Properties predicted by machine learning for possibly hypothetical materials (not first-principles results)

Q: What does ML-r²SCAN give for the crystalline Zr3NbN4/a-HfO2 interface (remark: a learned potential made the glass)?
A: The rigid work of separation is 2.18 J m⁻².

Q: What does ML-HSE06 give for C on O's site in Ca2GeO4 (space group I4/mmm) (remark: further charges may be stable)?
A: The trap level E_t − E_v (0/+) is 2.55 eV.